Surrogate-model predictions

Crystal, Functional, Work of separation [J/m²]
ZnTe(100) with a CdZnTe₂(001) [zincblende (100)] overlayer, ML-estimated r²SCAN+rVV10, 0.68
Fm-3m Pt(110) on Fm-3m PtIn2(110), ML-estimated r²SCAN+rVV10, 3.26
Immm V3B4(110) on I4/mcm Zr2Si(101), ML-estimated r²SCAN+rVV10, 3.71
RbF(100) with a RbDyS₂(112̄0) overlayer, ML-estimated r²SCAN+rVV10, 0.49
SrSn(010) with a Pb(111) overlayer, ML-estimated r²SCAN+rVV10, 0.85
LaPt₂(111) with a ZrRh₃(111) overlayer, ML-estimated r²SCAN+rVV10, 3.92
WN(101̄0) with a VP(101̄0) overlayer, ML-estimated r²SCAN+rVV10, 1.24
Pm-3m TbMg(100) on Fm-3m HoS(100), ML-estimated r²SCAN+rVV10, 1.94